Estimates, from a fitted model

For each compound: ML-estimated highest phonon frequency ω_max [cm⁻¹]; ML-estimated Hill shear modulus [GPa]; ML-estimated compression modulus [gigapascals]; ML-estimated volume per atom V₀ [Å³]
AgLuSe2: 185, 24, 58, 24
Br8Ta3: 280, 13, 21.5, 27
NiPdF6: 586, 32, 41.7, 11.8
BeCaCsFO6Si2: 1138, 43, 75, 13.9
CdClS2: 414, 13, 28.5, 24
Mg2As0.56P1.44O7: 1211, 62, 112, 11.1
ZnCo5O8: 681, 80, 230, 9.3
elemental fluorine: 1108, 3.5, 4.01, 15.2
trigonal ordered CrLi1.5Na0.5O4 [P-3m1]: 956, 23, 44.8, 12.5
Mg5Fe2GeF18: 633, 43, 92, 11.6
Ag0.7Li4.3Hf2F13: 632, 29, 60, 11.3
Fe3O6Te: 808, 46, 114, 12.3
NaFeC2: 1410, 36, 63, 13.4
CdH6Ni3SSe6: 1767, 16, 32.5, 16.4
SrCa2WO6: 805, 63, 124, 13.5
Rb2KIn0.96Ce0.04F6: 500, 17, 34.8, 19.0
monoclinic FeKO6Si2 [C2/c]: 1088, 46, 82, 12.5
Na2NiO8W2: 919, 44, 89, 11.9
Ga2V: 302, 75, 110, 15.3
Al4Fe3GdO12: 789, 110, 219, 9.7
AlH4Rb: 1845, 6.3, 10.1, 17.6
Cr2(SO3)3: 1129, 26, 32.3, 13.4
As3Bi2Se9: 276, 14, 29.9, 26
H4CP2O: 2748, 5.2, 9.1, 12.1